The following values are all machine-learning estimates of the named functional's results, rather than calculations or measurements. Some random noise has been added.

This section concerns TiN (110) coated with Mo (110), with 7.9 atoms/nm² of zirconium at the boundary (remark: not checked against measurements), whose relaxed film-substrate work of separation in surrogate DFT (r2SCAN) is 3.6 J m-2.
Within surrogate DFT (r2SCAN), the work of separation (relaxed, with the impurity staying on whichever surface gives the lower energy) for a layer of Pd (001) on a substrate of RuO₂ (110) with 4.1 atoms of boron per square nanometre sandwiched between them (remark: not checked against measurements) comes to 1.55 J m-2.
The table lists the surrogate r2SCAN+rVV10 interfacial work of separation for Rh (111) bonded to LiTaO₃ (101̄0) with boron at 0.33 monolayer coverage in between (remark: this method failed a lab check: a work of adhesion's change between two substrates) as 2.2 J m-2.
Note that the surrogate r2SCAN+rVV10 relaxed separation work (lower of the values for leaving the impurity on the film or on the substrate) for an interface holding hydrogen impurities at 1.0e15 cm⁻² between NiAl (110) and NbN (001) (remark: this method has passed no lab check, and failed one on pairs that react) is 0.9 J m-2.
System: a layer of Zn (0001) on a substrate of TaB (111) with 1.2e15 atoms/cm² of hydrogen sandwiched between them (remark: this method has passed no lab check, and failed one on pairs that react); functional: surrogate r2SCAN+rVV10; interfacial work of separation: about 0.87 J m-2.
Here the work of adhesion (energy per area to part the interface into relaxed surfaces, leaving the impurity where the energy is lower) for the W (110)/LaScO₃ (100) interface with 6.6e14 atoms/cm² of nitrogen (remark: not checked against measurements) is given by surrogate DFT (r2SCAN) as 1.2 J m-2.
The surrogate r2SCAN+rVV10 data give the relaxed separation energy per unit area for a film of Ir (001) on RuB₂ (110) with hydrogen at a coverage of 3/4 ML at the interface (remark: this method has passed no lab check, and failed one on pairs that react) as 3.1 J m-2.
In the surrogate DFT (r2SCAN) description of Bi (0001) on CoSi₂ (111) with boron at 1 monolayer coverage where the two meet (remark: not checked against measurements), the work of separation (relaxed separated slabs minus the joined interface, per unit area, with the impurity on its preferred side) is 0.5 J m-2.
